| crystal | symmetry | system | theory | remark | result |
|---|---|---|---|---|---|
| Cs3RuF6 | C2/m | fluorine-on-cesium antisite | ML-r2SCAN with HSE06 band edges | further charges may be stable | trap level Et − Ev (+1/0) 0.90 eV |
| amorphous Fe36B44Zr20 | - | - | ML-r2SCAN meta-GGA | a learned potential made the glass | energy of formation -0.22 eV atom⁻¹ |
| BaHf0.5Ti0.5O3–KNbO3 heterointerface, coherently strained to (001)-oriented Ba0.5Pb0.5Hf0.5Ti0.5O3 | - | - | an ML model of a dielectric-dependent hybrid with spin–orbit coupling | this method failed a lab check | Ec(KNbO3) - Ec(BaHf0.5Ti0.5O3) -1.17 eV |
| bilayer FeAl2Te4 | - | - | ML-r2SCAN+rVV10 | this method failed a lab check | work of separation 0.246 J m⁻² |
| Pb3SnTe4 | R-3m | Te vacancy, in the growth that favours it most | ML-r2SCAN with HSE06 band edges | further charges may be stable | midgap formation energy 1.53 eV |
| Zr3TaTc4C4 | Pma2 | Ta migration by the vacancy mechanism, path: the easiest | ML-r2SCAN on a learned potential's paths | - | migration energy ΔEm 4.00 eV |
| RhCuZnSi2 | I-4m2 | - | ML-r2SCAN meta-GGA | - | bulk modulus B0 156 GPa |
| YMgCo | C2/m | - | ML-r2SCAN meta-GGA | - | room-temperature resistivity 56 micro-ohm cm |
| TiGe2(001)/CaO(100) | - | - | ML-r2SCAN+rVV10 with HSE06 band edges | this method failed a lab check | n-type barrier height 1.96 eV |
| BeAl4Te7 | C2 | aluminum-on-tellurium antisite, growth conditions giving the lowest defect formation energy | ML-r2SCAN with HSE06 band edges | further charges may be stable | midgap formation energy 3.05 eV |
| bcc Ta | - | dilute Sb impurity | ML-r2SCAN meta-GGA | - | enthalpy of dissolution of the solute from its elemental form -0.46 eV |
| K on AlGaAs2(001) | - | - | ML-r2SCAN meta-GGA | - | interface energy per unit area -0.18 J m⁻² |
| Ir(001)/scheelite-structured LiYF4(112) interface | - | - | ML-r2SCAN+rVV10 with HSE06 band edges | - | n-type barrier height 4.86 eV |
| melt-quenched amorphous Se0.88Sb0.07In0.05 | - | - | ML-r2SCAN with HSE06's shift | a learned potential made the glass; this method failed a lab check | estimated optical band gap Eg from the Tauc plot 1.28 eV |
| NaCaAs | F-43m | - | ML-r2SCAN+rVV10 | - | average electron effective mass 0.35 mₑ |
| Rh solute in hcp Co at 550 K | - | - | ML-r2SCAN meta-GGA | - | segregation free energy at grain boundaries (ΔF_seg) -0.19 eV |
| C2/m CuAl(001) on Ibam Ba2ZnAs2(010) | - | - | ML-r2SCAN+rVV10 with HSE06 band edges | this method failed a lab check | n-type barrier height 0.36 eV |
| K3InAs2 | P21/c | - | ML-r2SCAN meta-GGA | - | heat of formation -0.59 eV atom⁻¹ |
| Na2Li2TiO4 | I41/a | absolute temperature 300 K | ML-r2SCAN meta-GGA | - | isotope-pure lattice thermal conductivity (LTC) 2.67 W/mK |
| SrFe3Bi2Sb2Se6 | Cc | - | ML-r2SCAN+rVV10 | - | heat of formation -0.48 eV atom⁻¹ |
| Y7V8MoO32 | C2 | - | ML-r2SCAN meta-GGA | - | modulus of rigidity 53 GPa |
| a-SiO2/a-HfO2 interface with Y–Nb oxide interlayer (cation ratio 75:25) | - | - | ML-r2SCAN meta-GGA | a learned potential made the glass; this method failed a lab check; the HfO2 is largely crystalline | ΔVth -0.284 V |
| Nb6C2O11 | P21/c | - | ML-r2SCAN meta-GGA | - | modulus of rigidity 87 GPa |
| melt-quenched amorphous Ti0.46Al0.36Hf0.18Ox | - | - | ML-r2SCAN+rVV10 | a learned potential made the glass | mass per unit volume 4.90 g cm⁻³ |